compound & method & remark & separation work [J/m2] \\
\hline
Os(0001)–CoSi(001) interface & ML-r2SCAN+rVV10 & this method failed a lab check & 4.4 \\
TiAl(101) on Li2SiO3(100) (lithium metasilicate structure) & ML-r2SCAN+rVV10 & this method failed a lab check & 0.6 \\
K(110)–Mo₂N(101) interface & ML-r2SCAN+rVV10 & this method failed a lab check & 1.0 \\
Rh(111) on HfSi(210) (FeB structure) & ML-r2SCAN+rVV10 & this method failed a lab check & 4.8 \\